Estimated by a model fitted to DFT

* gallium nitride (GaN), pair made of a Ga-on-N antisite and a vacant Ga site (Ga_N–Va_Ga): ML-HSE06 hybrid DFT (remark: shallow levels aren't counted) transition level above valence band (+3/+1) 1.27 eV
* Si, pair made of substitutional Ag and substitutional Au (Ag_Si–Au_Si): ML-estimated HSE06 hybrid DFT (remark: shallow levels aren't counted) transition level above valence band (0/-1) 0.69 eV
* α-quartz SiO2, pair made of Sn at the Si position and Y at the Si position (Sn_Si–Y_Si): ML-estimated HSE06 hybrid DFT (remark: shallow levels aren't counted) transition level above valence band (0/-1) 2.28 eV
* o-HfO2 in Pca21, pair made of F at the O position and a Ni interstitial (F_O–Ni_i): ML-estimated HSE06 hybrid DFT (remark: shallow levels aren't counted) transition level above valence band (0/-1) 5.07 eV